Estimates, from a fitted model

For each compound: ML-estimated θ_D [K]; ML-estimated coefficient of thermal conductivity [W/(m K)]
TlCo: 204 11.7
Ce2F19Co6: 363 2.03
Y1.31Fe0.69O3: 497 5.9
Fe0.74Rh1.26: 403 36.8
AlNi2Te: 229 19.8
PrSbSe [P4/nmm]: 240 9.2
Bi7S10 [R32]: 192 0.86
VFeS2: 360 4.86